Estimated by a model fitted to DFT

rutile GeO2 (P42/mnm), Be occupying one Ge site immediately neighbouring Ca occupying one Ge site
functional: surrogate HSE06
neutral complex dissociation energy: 1.98 eV